Zr3B4 (space group Immm) by ML-DFT-r2SCAN -> direction-averaged coefficient of linear thermal expansion (CLTE) at room temperature 6 10⁻⁶/K
Ta$_3$Bi (space group Amm2, orthorhombic) by ML-DFT-r2SCAN -> direction-averaged coefficient of linear thermal expansion (CLTE) at room temperature 8 10⁻⁶/K
La$_3$Y$_5$S$_8$ (space group R$\bar{3}$m, rhombohedral) by ML-DFT-r2SCAN -> direction-averaged coefficient of linear thermal expansion (CLTE) at room temperature 11 10⁻⁶/K
Ti$_2$Al$_4$C$_5$ (space group R$\bar{3}$m, rhombohedral) by ML-r2SCAN, quasi-harmonic to first order -> r2SCAN-calculated average linear thermal expansivity at room temperature 7 10⁻⁶/K
PrNpO$_4$ (space group I4$_1$/amd, tetragonal) by ML-DFT-r2SCAN -> direction-averaged coefficient of linear thermal expansion (CLTE) at room temperature 8 10⁻⁶/K
ordered Hf$_{0.5}$Zr$_{0.5}$Ga (space group Fm$\bar{3}$m, cubic) by ML-r2SCAN, quasi-harmonic to first order -> r2SCAN-calculated average linear thermal expansivity at room temperature 10 10⁻⁶/K
ZnSiP2 (space group I-42d) by ML-DFT-r2SCAN -> direction-averaged coefficient of linear thermal expansion (CLTE) at room temperature 5 10⁻⁶/K
SrMnVO$_7$ (space group Aea2, orthorhombic) by ML-r2SCAN, quasi-harmonic to first order -> r2SCAN-calculated average linear thermal expansivity at room temperature 15 10⁻⁶/K
HgAlSbS (space group R3m) by ML-r2SCAN, quasi-harmonic to first order -> r2SCAN-calculated average linear thermal expansivity at room temperature 6 10⁻⁶/K
Ba$_2$ScInO$_5$ (space group P$\bar{1}$, triclinic) by ML-r2SCAN, quasi-harmonic to first order -> r2SCAN-calculated average linear thermal expansivity at room temperature 10 10⁻⁶/K
Mn16S7 (space group I-43m) by ML-DFT-r2SCAN -> direction-averaged coefficient of linear thermal expansion (CLTE) at room temperature 18 10⁻⁶/K
C$_{11}$H$_8$BrN$_3$O$_3$ (space group P2$_1$, monoclinic) by ML-r2SCAN, quasi-harmonic to first order -> r2SCAN-calculated average linear thermal expansivity at room temperature 21 10⁻⁶/K
Ru$_2$TiSn (space group Fm$\bar{3}$m, cubic) by ML-DFT-r2SCAN -> direction-averaged coefficient of linear thermal expansion (CLTE) at room temperature 8 10⁻⁶/K
Bi$_2$SiO$_5$ (space group C2/c, monoclinic) by ML-r2SCAN, quasi-harmonic to first order -> r2SCAN-calculated average linear thermal expansivity at room temperature 9 10⁻⁶/K
CsTh$_2$As$_3$ (space group P$\bar{3}$m1, trigonal) by ML-r2SCAN, quasi-harmonic to first order -> r2SCAN-calculated average linear thermal expansivity at room temperature 12 10⁻⁶/K
TiCr$_4$C$_6$ (space group I4$_1$/amd, tetragonal) by ML-r2SCAN, quasi-harmonic to first order -> r2SCAN-calculated average linear thermal expansivity at room temperature 6 10⁻⁶/K
Sc$_3$GeC (space group Pm$\bar{3}$m, cubic) by ML-r2SCAN, quasi-harmonic to first order -> r2SCAN-calculated average linear thermal expansivity at room temperature 9 10⁻⁶/K
MnSiB (space group I4mm) by ML-DFT-r2SCAN -> direction-averaged coefficient of linear thermal expansion (CLTE) at room temperature 7 10⁻⁶/K
AlAgSb4Te4S4 (space group P-42m) by ML-DFT-r2SCAN -> direction-averaged coefficient of linear thermal expansion (CLTE) at room temperature 17 10⁻⁶/K
ZrTi3Si4 (space group I41/amd) by ML-r2SCAN, quasi-harmonic to first order -> r2SCAN-calculated average linear thermal expansivity at room temperature 8 10⁻⁶/K
PbSn2O6 (space group Cmmm) by ML-r2SCAN, quasi-harmonic to first order -> r2SCAN-calculated average linear thermal expansivity at room temperature 4 10⁻⁶/K
Ti5Zn3Sn (space group R32) by ML-r2SCAN, quasi-harmonic to first order -> r2SCAN-calculated average linear thermal expansivity at room temperature 11 10⁻⁶/K
ZnHg$_4$Te$_6$As$_2$S$_2$ (space group Ima2, orthorhombic) by ML-r2SCAN, quasi-harmonic to first order -> r2SCAN-calculated average linear thermal expansivity at room temperature 14 10⁻⁶/K
Ca$_4$AlZnSn$_4$O$_{14}$ (space group C2, monoclinic) by ML-r2SCAN, quasi-harmonic to first order -> r2SCAN-calculated average linear thermal expansivity at room temperature 10 10⁻⁶/K